Estimates for ideal, clean interfaces

P4/mmm TaRu(110) on Fm-3m SrTe(100) was studied in ML-predicted r2SCAN+rVV10 (remark: this method failed a lab check: work of separation), where its work of separation equals 1.24 J/m².
Pnnm PtGe2(110) on I4/mmm TiAl3(001) was studied in ML-predicted r2SCAN+rVV10, where its work of separation equals 2.62 J/m².
Within ML-predicted r2SCAN+rVV10, the barium hydride (100) [Pnma]/potassium zinc fluoride (100) [Pm-3m] interface is found to have a work of separation of 1.65 J/m².
the lanthanum monosulfide (100) [Fm-3m]/bismuth orthosilicate (110) [I-43d] interface was studied in ML-predicted r2SCAN+rVV10 (remark: this method failed a lab check: work of separation), where its work of separation equals 1.14 J/m².
Pmmn Cu3Sn(001) on Pnma PdGe(111) was studied in ML-predicted r2SCAN+rVV10, where its work of separation equals 2.09 J/m².
Im-3m Li(110) on F-43m Li2AgSb(100) was studied in ML-predicted r2SCAN+rVV10 (remark: this method failed a lab check: work of separation), where its work of separation equals 1.22 J/m².
Within ML-predicted r2SCAN+rVV10, the bismuth(01-12) [R-3m]/barium iodide (100) [Pnma] interface (remark: this method failed a lab check: work of separation) is found to have a work of separation of 0.21 J/m².
Within ML-predicted r2SCAN+rVV10, the ThRh$_{3}$(110) [Pm-3m]/calcium orthostannate (010) [Pbam] interface (remark: this method failed a lab check: work of separation) is found to have a work of separation of 2.97 J/m².
Within ML-predicted r2SCAN+rVV10, the TaNi$_{2}$(001) [I4/mmm]/germanium selenide (100) [Pnma] interface (remark: this method failed a lab check: work of separation) is found to have a work of separation of 2.17 J/m².
Within ML-predicted r2SCAN+rVV10, the tantalum carbide (100) [Fm-3m]/BaMg$_{2}$As$_{2}$(10-11) [P-3m1] interface (remark: this method failed a lab check: work of separation) is found to have a work of separation of 0.8 J/m².
Within ML-predicted r2SCAN+rVV10, I4/mmm Pt2Si(100) on Imma Zn2SnO4(001) [spinel (100)] (remark: this method failed a lab check: work of separation) is found to have a work of separation of 1.66 J/m².
the rhenium(0001) [P6$_{3}$/mmc]/copper gallium telluride (110) [I-42d] interface was studied in ML-predicted r2SCAN+rVV10 (remark: this method failed a lab check: work of separation), where its work of separation equals 2.15 J/m².
the cuprous chromite (1-102) [R-3m]/aluminum antimonide (100) [F-43m] interface was studied in ML-predicted r2SCAN+rVV10, where its work of separation equals 1.31 J/m².
I41/amd Zr9S2(001) on P213 PdGa(100) was studied in ML-predicted r2SCAN+rVV10, where its work of separation equals 3.23 J/m².
Within ML-predicted r2SCAN+rVV10, Pm-3m LaPb3(100) on P4/nmm CaHCl(001) (remark: this method failed a lab check: work of separation) is found to have a work of separation of 0.25 J/m².
the GaO$_{2}$H(100) [Pnma]/Te$_{2}$SO$_{7}$(010) [Pmn2$_{1}$] interface was studied in ML-predicted r2SCAN+rVV10, where its work of separation equals 0.27 J/m².
Within ML-predicted r2SCAN+rVV10, the yttrium dihydride (111) [Fm-3m]/tungsten(100) [Im-3m] interface is found to have a work of separation of 3.05 J/m².
I4/mmm ZrAl3(101) on R-3m KSmS2(10-14) was studied in ML-predicted r2SCAN+rVV10 (remark: this method failed a lab check: work of separation), where its work of separation equals 1.05 J/m².
Within ML-predicted r2SCAN+rVV10, the calcium selenide (100) [Fm-3m]/BaZrN$_{2}$(001) [P4/nmm] interface is found to have a work of separation of 0.96 J/m².
Within ML-predicted r2SCAN+rVV10, the YIr$_{2}$(111) [Fd-3m]/thorium monotelluride (111) [Pm-3m] interface is found to have a work of separation of 4.61 J/m².
Within ML-predicted r2SCAN+rVV10, the titanium silicon carbide (0001) [P6$_{3}$/mmc]/barium zincate (0001) [P3$_{1}$21] interface (remark: this method failed a lab check: work of separation) is found to have a work of separation of 2.97 J/m².
the niobium ditelluride (20-1) [C2/m]/silicon disulfide (100) [Ibam] interface was studied in ML-predicted r2SCAN+rVV10 (remark: this method failed a lab check: work of separation), where its work of separation equals 0.15 J/m².
the bismuth indate (110) [Pna2$_{1}$]/barium tungstate (001) [I4$_{1}$/a] interface was studied in ML-predicted r2SCAN+rVV10, where its work of separation equals 0.52 J/m².
Within ML-predicted r2SCAN+rVV10, the HoMg(100) [Pm-3m]/tantalum(V) nitride (110) [Cmcm] interface (remark: this method failed a lab check: work of separation) is found to have a work of separation of 3.09 J/m².
Within ML-predicted r2SCAN+rVV10, the manganese antimonide (10-10) [P6$_{3}$/mmc]/gadolinium titanate (110) [Fd-3m] interface (remark: this method failed a lab check: work of separation) is found to have a work of separation of 0.56 J/m².
Within ML-predicted r2SCAN+rVV10, Fd-3m ScNi2(111) on Pm-3m BaNbO3(100) is found to have a work of separation of 2.94 J/m².
Within ML-predicted r2SCAN+rVV10, the Pd$_{3}$Te$_{2}$(010) [Cmcm]/titanium monoselenide (10-10) [P6$_{3}$/mmc] interface is found to have a work of separation of 1.45 J/m².
the NaInS$_{2}$(10-14) [R-3m]/zinc sulfide (100) [F-43m] interface was studied in ML-predicted r2SCAN+rVV10, where its work of separation equals 0.72 J/m².
Within ML-predicted r2SCAN+rVV10, the IrGe(101) [Pnma]/germanium telluride (110) [Fm-3m] interface (remark: this method failed a lab check: work of separation) is found to have a work of separation of 1.66 J/m².
Within ML-predicted r2SCAN+rVV10, the TiRe(110) [Pm-3m]/Hf$_{5}$Ge$_{3}$(10-10) [P6$_{3}$/mcm] interface is found to have a work of separation of 5.12 J/m².
Within ML-predicted r2SCAN+rVV10, the PdHg(110) [P4/mmm]/potassium hexachloroplatinate (110) [Fm-3m] interface (remark: this method failed a lab check: work of separation) is found to have a work of separation of 0.41 J/m².
Within ML-predicted r2SCAN+rVV10, the tantalum monoboride (111) (CrB type)–iridium(001) interface (remark: this method has passed no lab check, and failed one on pairs that react) is found to have a work of separation of 6.19 J/m².